Approximate values from a learned model (not calculations):

Calculations on a film of a-LaYO₃ on ML WSe₂ with ML-r²SCAN with hybrid band edges (remark: a learned potential made the glass; this method failed a lab check) yield a conduction band offset (CBO, LaYO₃ minus WSe₂) of 2.98 eV. Calculations on a film of a-Nd₂O₃ on SiGe with ML-r²SCAN with hybrid band edges (remark: a learned potential made the glass; this method failed a lab check; 4f levels left out) yield a conduction band offset (CBO, Nd₂O₃ minus SiGe) of 1.91 eV.